Estimated by a model fitted to DFT

Formula, Theory, Remark, Ideal work of separation [J m-2]
niobium monoxide (110) (Pm-3m)/lithium orthoniobate (110) (I-43m) interface, estimated r2SCAN+rVV10, this method failed a lab check: work of separation, 1.46
Pnma NiGe(101) on P-3m1 CaMg2Sb2(0001), estimated r2SCAN+rVV10, this method failed a lab check: work of separation, 1.53
rhodium silicide (100) (P2_13)/trichromium silicide (100) (Pm-3n) interface, estimated r2SCAN+rVV10, -, 4.39
TiN(001) on KCl(001) (rock salt structure), estimated r2SCAN+rVV10, this method failed a lab check: a work of adhesion's change between two substrates, 0.34
P42/mnm MoO2(101) on Imma BaAg2(011), estimated r2SCAN+rVV10, -, 1.55
iridium(110) (Fm-3m)/zirconium diselenide (0001) (P-3m1) interface, estimated r2SCAN+rVV10, this method failed a lab check: work of separation, 1.64
terbium nitride (100) (Fm-3m)/Ge2As2Te5(0001) (P-3m1) interface, estimated r2SCAN+rVV10, -, 0.61
rubidium selenide (111) (Fm-3m)/lanthanum gallate (110) (Pnma) interface, estimated r2SCAN+rVV10, -, 0.78
Gd2BiO2(001) (I4/mmm)/TbHg(111) (Pm-3m) interface, estimated r2SCAN+rVV10, -, 2.4
AgLaOS(001) (P4/nmm)/CuPN2(101) (I-42d) interface, estimated r2SCAN+rVV10, -, 2.08
LaNi2(100) (Fd-3m)/Ca4As2O(001) (I4/mmm) interface, estimated r2SCAN+rVV10, this method failed a lab check: work of separation, 1.42
palladium monotelluride (0001) (P6_3/mmc)/HoHg(100) (Pm-3m) interface, estimated r2SCAN+rVV10, -, 3.15
diiridium phosphide (111) (Fm-3m)/Ni3Ge(111) (Pm-3m) interface, estimated r2SCAN+rVV10, -, 3.52
P-6m2 MoP(0001) on I-4 Zr3Te(101), estimated r2SCAN+rVV10, -, 3.6
gadolinium indate (10-10) (P6_3cm)/cesium bromide (100) (Pm-3m) interface, estimated r2SCAN+rVV10, -, 0.51
Pm-3m Pd3Sn(111) on Pm-3m YZn(111), estimated r2SCAN+rVV10, -, 2.86
niobium phosphide (101) (I4_1md)/In4Sn3O12(001) (P-1) interface, estimated r2SCAN+rVV10, this method failed a lab check: work of separation, 2.22
Ga2AsP(001) (P-4m2) [zincblende (100)]/sodium sulfide (111) (Fm-3m) interface, estimated r2SCAN+rVV10, -, 0.66
molybdenum(110)–ε-TaN-structured tantalum nitride (10−11) interface, estimated r2SCAN+rVV10, "this method has passed no lab check, and failed one on pairs that react", 4.12
titanium diantimonide (101) (I4/mcm)/zirconium monosulfide (001) (P4/nmm) interface, estimated r2SCAN+rVV10, -, 0.71
cobalt(0001) (P6_3/mmc)/potassium telluride (111) (Fm-3m) interface, estimated r2SCAN+rVV10, this method failed a lab check: work of separation, 0.65
FeAl3Si2(001) (Pbcn)/xenon(100) (Fm-3m) interface, estimated r2SCAN+rVV10, this method failed a lab check: work of separation, 0.19
titanium diselenide (0001) (P-3m1)/ruthenium aluminide (111) (Pm-3m) interface, estimated r2SCAN+rVV10, -, 2.06
P-31c Ti3O(0001) on P-31c Ti6O(0001), estimated r2SCAN+rVV10, -, 4.69